Estimates, from a fitted model

ML-estimated formation enthalpy [eV/atom]
Fe₂Mg₀.₈₇Ni₀.₁₃O₄ = -2.07
Fe1 I3 = -0.30
BaCd = -0.33
Al4 La1 = -0.39
Er1 Ga1 Ni2 = -0.56
Al1 Ru2 Y2 = -0.49
P11Au3 = -0.10
Ni2 O3 = -1.02
Eu1 O4 Sb1 = -2.57
PtBr = -0.21
Rb1 S3 = -0.63
Rb2ReBr6 = -1.23
Se1 Ta1 = -0.67
ordered Rb₀.₂Li₁.₈O = -1.95
Mg2 Te1 = -0.68
HfAl₁.₅₅Zn₁.₄₅ = -0.45